Approximate values from a learned model for real and hypothetical materials (not first-principles results):

| formula | space group | method | predicted least direct gap [eV] |
|---|---|---|---|
| monoclinic Sn$_{4}$CaBa$_{3}$O$_{12}$ | Pm | ML-HSE | 3.16 |
| Cs2CuV2O4(PO4)2 | P21/c | ML-r2SCAN+U | 2.34 |
| K3CrH6 | Fm-3m | ML-r²SCAN | 3.35 |
| Sc2Zn2FeO6 | Pna21 | ML-r2SCAN+U | 1.82 |
| orthorhombic GaFeZnAgO$_{4}$ | Ccc2 | ML-r2SCAN+U | 0.58 |
| Zr3GeO8 | I-42m | ML-PBE0 | 6.59 |
| triclinic Sn$_{2}$Ga$_{4}$Be$_{2}$GeO$_{14}$ | P1 | ML-HSE | 4.25 |
| Sr3RuO5 | Pbcm | ML-r²SCAN | 0.52 |
| CaLaBiHfO6 | R3 | ML-HSE | 4.64 |
| cubic SnPdScLi | F$\bar{4}$3m | ML-HSE | 1.32 |
| rhombohedral InLaBa$_{3}$O$_{6}$ | R$\bar{3}$c | ML-r2SCAN+rVV10 | 3.72 |
| spinel Ga$_{2}$MnO$_{4}$ | - | ML-r2SCAN+U | 2.32 |